A fitted model's guesses for real and hypothetical materials (not simulated directly).

When a (11-20)-oriented rhombohedral Ge3Mn4Pd8Si surface (space group R-3m, no. 166) is calculated with an ML model of the study of adsorption in HSE06+D4 (starting from r2SCAN+rVV10's structures), the E_ads(O) from HSE06+D4 is -0.27 eV.

We ran an ML model of the study of adsorption in HSE06+D4 (starting from r2SCAN's structures) on a (331)-oriented cubic double perovskite Ba2O6WZn surface and found that its E_ads(H) from HSE06+D4 is -0.01 eV.

When the (10-2) surface of CrCoNi3 (space group P21/m) is calculated with ML-BEEF-vdW, on RPBE's structures, the adsorption energy ΔE_ads of CO calculated with the BEEF-vdW functional is -1.75 eV.

When a (010)-oriented orthorhombic Ba3FSb2 surface (space group Ibam, no. 72) is calculated with an ML model of the study of adsorption in HSE06+D4 (starting from r2SCAN+rVV10's structures), the CO adsorption energy (HSE06+D4) is -0.56 eV.